Machine-learning estimates, not calculations

[ML-HSE] β-N4Si3 (space group P63/m, No. 176), silicon-site indium adjacent to silicon on the nitrogen site (In_Si–Si_N) (remark: shallow levels aren't counted): E(+4/+3) - E_VBM = 0.51 eV
[ML-predicted HSE] baddeleyite-type HfO2, fluorine interstitial defect adjacent to a vanadium interstitial defect (remark: shallow levels aren't counted): E(0/-1) - E_VBM = 4.28 eV
[ML-estimated HSE] θ-Al2O3 (space group C2/m), Ga on Al's site next to S on O's site (remark: shallow levels aren't counted): E(+2/0) - E_VBM = 1.18 eV
[ML-HSE] zinc-blende GaP, gallium-site carbon adjacent to phosphorus-site nitrogen (C_Ga–N_P) (remark: shallow levels aren't counted): E(+1/0) - E_VBM = 1.19 eV